| Compound | Theory | n-type SBH [eV] |
|---|---|---|
| Ru(0001) on SnO2(100) (rutile structure) | ML-r²SCAN+rVV10 with HSE06 band edges | 0.06 |
| Os(0001) on SnO2(101) (rutile structure) | ML-r²SCAN+rVV10 with HSE06 band edges | 0.25 |
| Ti(0001) on CaCO3(10−14) (calcite structure) | ML-r²SCAN+rVV10 with HSE06 band edges | 2.30 |
| Re(0001) on matlockite-structured LaOCl(001) | ML-r²SCAN+rVV10 with HSE06 band edges | 1.70 |
| Pt3Sn(111) on zircon-structured HfSiO4(101) | ML-r²SCAN+rVV10 with HSE06 band edges | 4.21 |
| Ba(110) on fluorite-structured PbF2(111) | ML-r²SCAN+rVV10 with HSE06 band edges | 1.21 |
| Sn(100) on scheelite-structured LiYF4(101) | ML-r²SCAN+rVV10 with HSE06 band edges | 4.06 |
| Tl(0001) on zircon-structured ZrSiO4(101) | ML-r²SCAN+rVV10 with HSE06 band edges | 2.65 |
| Bi(0001) on X2 oxyorthosilicate-structured Y2SiO5(−111) | ML-r²SCAN+rVV10 with HSE06 band edges | 3.33 |
| Al3Sc(111) on zircon-structured ScPO4(100) | ML-r²SCAN+rVV10 with HSE06 band edges | 1.71 |
| Fe(110) on In2O3(0001) (corundum structure) | ML-r²SCAN+rVV10 with HSE06 band edges | -0.62 |
| Ca(111) on shcherbinaite-structured V2O5(001) | ML-r²SCAN+rVV10 with HSE06 band edges | 0.43 |
| In(101) on AlF3(10−10) (rhombohedral trifluoride structure) | ML-r²SCAN+rVV10 with HSE06 band edges | 1.68 |
| Cu(111) on orthorhombic perovskite-structured LaScO3(100) | ML-r²SCAN+rVV10 with HSE06 band edges | 2.44 |
| Mo(110) on zircon-structured HfSiO4(100) | ML-r²SCAN+rVV10 with HSE06 band edges | 2.50 |
| Rh(001) on BeAl2O4(101) (olivine structure) | ML-r²SCAN+rVV10 with HSE06 band edges | 4.92 |
| Os(0001) on rock salt-structured LiCl(110) | ML-r²SCAN+rVV10 with HSE06 band edges | 3.97 |
| Ta(110) on spinel-structured ZnGa2O4(001) | ML-r²SCAN+rVV10 with HSE06 band edges | 0.31 |
| Pb(111) on TiO2(101) (anatase type) | ML-r²SCAN+rVV10 with HSE06 band edges | 0.17 |
| Cu(111) on wolframite-structured ZnWO4(010) | ML-r²SCAN+rVV10 with HSE06 band edges | 0.67 |
| Au(111) on orthorhombic perovskite-structured LaGaO3(010) | ML-r²SCAN+rVV10 with HSE06 band edges | 3.44 |
| Pb(001) on zircon-structured ScPO4(100) | ML-r²SCAN+rVV10 with HSE06 band edges | 1.75 |
| CuPd(110) on Li-terminated γ-LiAlO2-structured LiAlO2(101) | ML-r²SCAN+rVV10 with HSE06 band edges | 3.12 |
| Pd(001) on B-type pentoxide-structured Nb2O5(110) | ML-r²SCAN+rVV10 with HSE06 band edges | 1.57 |
| Ru(0001) on TiO2(101) (anatase type) | ML-r²SCAN+rVV10 with HSE06 band edges | 0.27 |
| Li(110) on X1 oxyorthosilicate-structured La2SiO5(−101) | ML-r²SCAN+rVV10 with HSE06 band edges | 1.33 |
| Bi(0001) on SiO2(111) (α-cristobalite type) | ML-r²SCAN+rVV10 with HSE06 band edges | 4.82 |
| Ir(001) on Ga2O3(11−20) (corundum type) | ML-r²SCAN+rVV10 with HSE06 band edges | 1.16 |
| Ir(001) on fluorite-structured PbF2(110) | ML-r²SCAN+rVV10 with HSE06 band edges | 2.92 |
| K(110) on fluorite-structured PbF2(111) | ML-r²SCAN+rVV10 with HSE06 band edges | 0.90 |
| Pt(001) on PbF2(111) (fluorite structure) | ML-r²SCAN+rVV10 with HSE06 band edges | 3.21 |
| Zn(0001) on orthorhombic perovskite-structured YAlO3(010) | ML-r²SCAN+rVV10 with HSE06 band edges | 3.48 |